Task: estimate the ML-r2SCAN result for the (100) surface of KSiTeN [P212121].
Answer: valence band maximum below the vacuum level 4.0 eV

Task: estimate the ML-r2SCAN result for the (102) facet of Ca2CdMgS4 [I-42m, #121].
Answer: valence band maximum below the vacuum level 5.6 eV

Task: estimate the ML-r2SCAN+rVV10 result for the (01-1) facet of Hf3Bi6Se3S12O2 [P-1, #2].
Answer: valence band maximum below the vacuum level 5.4 eV

Task: estimate the ML-r2SCAN+rVV10 result for the (101) facet of SrYAuTe3 [Pnma, #62].
Answer: valence band maximum below the vacuum level 4.9 eV

Task: estimate the ML-r2SCAN result for the (101) facet of LaV3O9 [P2_1/m, #11].
Answer: valence band maximum below the vacuum level 7.8 eV

Task: estimate the ML-r2SCAN result for the (001) surface of RbTe2O6 [C2/m].
Answer: valence band maximum below the vacuum level 4.6 eV

Q: What does ML-r2SCAN give for the (013) facet of ZnGaAsS [P-1, #2]?
A: The valence band maximum below the vacuum level is 5.6 eV.

Task: estimate the ML-r2SCAN result for the (101) facet of MgB2O4 [I4_1/acd, #142].
Answer: valence band maximum below the vacuum level 6.8 eV

Task: estimate the ML-r2SCAN+U+rVV10 result for the (021) facet of PdTa2O6 [C2/c, #15].
Answer: valence band maximum below the vacuum level 6.6 eV

Q: What does ML-r2SCAN give for the (111) facet of SrNiF4 [C2/c, #15]?
A: The valence band maximum below the vacuum level is 6.2 eV.

Task: estimate the ML-r2SCAN result for the (101) facet of MgAl3SiN5 [C222_1, #20].
Answer: valence band maximum below the vacuum level 5.3 eV

Task: estimate the ML-r2SCAN result for the (001) surface of Tm2O2Se [I4/mmm] (remark: 4f levels left out).
Answer: valence band maximum below the vacuum level 6.6 eV

Q: What does ML-r2SCAN give for the (100) facet of Ra2Bi2O5 [Cmce, #64]?
A: The valence band maximum below the vacuum level is 4.6 eV.

Q: What does ML-r2SCAN+rVV10 give for the (100) facet of Sr2P2Se6 [P2_1/c, #14]?
A: The valence band maximum below the vacuum level is 5.7 eV.

Q: What does ML-r2SCAN+rVV10 give for the (10-14) surface of Sr2TeSe [R-3m]?
A: The valence band maximum below the vacuum level is 4.6 eV.

Q: What does ML-r2SCAN give for the (100) facet of HfO2 [C2/c, #15]?
A: The valence band maximum below the vacuum level is 7.6 eV.